Values estimated by a neural network for known or invented materials (not calculations):

Br2Mg3Te2 (P-3m1, No. 164) was studied in ML-r2SCAN+rVV10, where its shear modulus G equals 16.6 GPa.